Within ML-r2SCAN+rVV10 with HSE06 band edges, 1L-GaTe contacted by Ru (101̄0) (remark: this method failed a lab check) is found to have an n-SBH of 0.83 eV. Ra₂MoF₈ in C2/m, monoclinic (at T = 300 K) was studied in ML-r2SCAN+U, where its kL (no isotope scattering) equals 1.27 W/mK.